Surrogate-model predictions

{"formula": "Fm-3m TiC (100) deposited on P-43m Cu3NbSe4 (100)", "xc": "ML-estimated r2SCAN+rVV10", "remark": "this method failed a lab check: work of separation", "work of separation (WoS) [J m-2]": 0.9}
{"formula": "I4/mcm BaTe2 (100) deposited on P-3m1 SrMg2Bi2 (10-11)", "xc": "ML-estimated r2SCAN+rVV10", "work of separation (WoS) [J m-2]": 0.5}
{"formula": "I-42d CuPN2(101) on Fd-3m Ge(100)", "xc": "ML-estimated r2SCAN+rVV10", "work of separation (WoS) [J m-2]": 2.1}
{"formula": "P-3m1 HfTe2 (0001) deposited on R-3m RbLuSe2 (0001)", "xc": "ML-estimated r2SCAN+rVV10", "remark": "this method failed a lab check: work of separation", "work of separation (WoS) [J m-2]": 0.4}
{"formula": "P-3m1 SiTe2 (0001) deposited on P-6m2 WC (11-20)", "xc": "ML-estimated r2SCAN+rVV10", "work of separation (WoS) [J m-2]": 1.8}
{"formula": "Fm-3m Al(100) on P21/c TaON(100)", "xc": "ML-estimated r2SCAN+rVV10", "remark": "this method failed a lab check: work of separation", "work of separation (WoS) [J m-2]": 1.6}
{"formula": "F-43m AlAs (110) deposited on Fd-3m ZnFe2O4 (100)", "xc": "ML-estimated r2SCAN+rVV10", "work of separation (WoS) [J m-2]": 2.6}
{"formula": "P-4m2 AlInP2(112) [zincblende (110)] on F-43m ScPtSb(110)", "xc": "ML-estimated r2SCAN+rVV10", "work of separation (WoS) [J m-2]": 1.4}
{"formula": "Im-3m Li (100) deposited on Cmcm YSi (111)", "xc": "ML-estimated r2SCAN+rVV10", "work of separation (WoS) [J m-2]": 1.3}
{"formula": "Pm-3m SrHg (100) deposited on Pm-3m CsAu (110)", "xc": "ML-estimated r2SCAN+rVV10", "remark": "this method failed a lab check: work of separation", "work of separation (WoS) [J m-2]": 0.9}
{"formula": "Im-3m Cr (110) deposited on Fd-3m C (100)", "xc": "ML-estimated r2SCAN+rVV10", "remark": "this method failed a lab check: work of separation", "work of separation (WoS) [J m-2]": 5.1}
{"formula": "P4132 Ta3Al2C(110) on Pn-3m Cu2O(110)", "xc": "ML-estimated r2SCAN+rVV10", "remark": "this method failed a lab check: work of separation", "work of separation (WoS) [J m-2]": 3.2}